Machine-learning estimates for known or invented materials (not first-principles results)

| Crystal | Theory | Interface energy [J/m²] |
|---|---|---|
| Nb2AlC contact on c-BN(001) | ML-r2SCAN | 2.81 |
| NiZn contact on BeTe(001) | ML-r2SCAN | 0.94 |
| Dy contact on c-BN(001) | ML-r2SCAN | 0.88 |
| RhSb contact on AlGaN2(000-1) | ML-r2SCAN | 2.28 |